Machine-learning estimates for known or invented materials (not simulated directly)

When YFe₃O₈ in P-1, #2 is calculated with ML-r2SCAN+rVV10, the bulk modulus K is 120 GPa.
We ran ML-r2SCAN on CsP2AtO8 in C2/m and found that its bulk modulus K is 32.3 GPa.